Surrogate-model predictions

With ML-r²SCAN+rVV10, we obtain for a film of Ti3InN(110) on NiB(111) an interfacial work of separation of 4.43 J m⁻².
Calculations on P21/m TaSe3(001) on Pn-3m Cu2O(110) with ML-r²SCAN+rVV10 (remark: this method failed a lab check: work of separation) yield an interfacial work of separation of 1.02 J m⁻².
With ML-r²SCAN+rVV10, we obtain for a film of Nb5N6(10-10) on Au(111) an interfacial work of separation of 2.71 J m⁻².
With ML-r²SCAN+rVV10, we obtain for Im-3m W(110) on Fm-3m SrS(100) (remark: this method failed a lab check: work of separation) an interfacial work of separation of 1.14 J m⁻².
Calculations on a film of YB2(10-11) on YH2(111) with ML-r²SCAN+rVV10 yield an interfacial work of separation of 1.77 J m⁻².
Calculations on a film of TaN(10-10) [P-62m] on tetragonal MoO2(100) with ML-r²SCAN+rVV10 yield an interfacial work of separation of 2.66 J m⁻².
Calculations on a film of Nb6C5(110) on TaSi2(0001) with ML-r²SCAN+rVV10 yield an interfacial work of separation of 3.46 J m⁻².
Calculations on the W(110)/PbWO4(001) interface with ML-r²SCAN+rVV10 (remark: this method failed a lab check: a work of adhesion's change between two substrates) yield an interfacial work of separation of 1.4 J m⁻².
With ML-r²SCAN+rVV10, we obtain for Pnma Co2Si(100) on C2/c ZrMo2O8(20-1) (remark: this method failed a lab check: work of separation) an interfacial work of separation of 1.87 J m⁻².
With ML-r²SCAN+rVV10, we obtain for P63/mmc Pm(0001) on Cmcm V2B3(111) an interfacial work of separation of 3.3 J m⁻².
Calculations on I4/mcm Zr2Ni(101) on P4/mbm Nb3B2(100) with ML-r²SCAN+rVV10 yield an interfacial work of separation of 4.43 J m⁻².
Calculations on a film of Bi2Ir2O7(111) on HoHg(100) with ML-r²SCAN+rVV10 yield an interfacial work of separation of 5.07 J m⁻².
Calculations on a film of Bi2TeO5(100) on SiGe(110) with ML-r²SCAN+rVV10 yield an interfacial work of separation of 1.16 J m⁻².
Calculations on a film of TiAlN2(001) [rock salt (100)] on BiOBr(001) with ML-r²SCAN+rVV10 (remark: this method failed a lab check: work of separation) yield an interfacial work of separation of 0.83 J m⁻².
Calculations on a film of Bi(01-12) on Pd3Te2(110) with ML-r²SCAN+rVV10 yield an interfacial work of separation of 1.27 J m⁻².
With ML-r²SCAN+rVV10, we obtain for Fm-3m Cu(100) on Fd-3m YPt2(100) an interfacial work of separation of 2.94 J m⁻².